1. B₂O₃/GaN interface: ML-r2SCAN with hybrid band edges (remark: a learned potential made the glass; this method failed a lab check) electron injection barrier 4.70 eV
2. GaCr₂Te₄ (space group No. 227): ML-DFT-HSE06 estimated band gap Eg 0.00 eV